Compound	Space group	Theory	Remark	Result
AlMnO5Pa	Cmm2, No. 35	ML-r²SCAN+U	-	CBM effective mass 19.0 m_0
La0.5Bi0.5Ga0.25Sc0.75O3/Sr0.5Pb0.5HfO3 on Ba0.5Ca0.5HfO3(001)	-	an ML model of a dielectric-dependent hybrid with spin–orbit coupling	this method failed a lab check	VBO (La0.5Bi0.5Ga0.25Sc0.75O3 − Sr0.5Pb0.5HfO3) -0.10 eV
TaCr2 on AlGaN2(10-10)	-	ML-r2SCAN meta-GGA	-	interfacial energy σ 1.61 J/m^2
CaCO3(21-34) [R-3c]/B(10-11) [R-3m]	-	ML-r²SCAN+rVV10 with HSE06 band edges	-	VBO (CaCO3 − B) -4.03 eV